# Surrogate-model predictions (not first-principles results)

tetragonal CrPdRuRhO<sub>6</sub> (space group No. 75), at 300 K / ML-r²SCAN+U / k<sub>L</sub> (no isotope scattering): 31.0 W m-1 K-1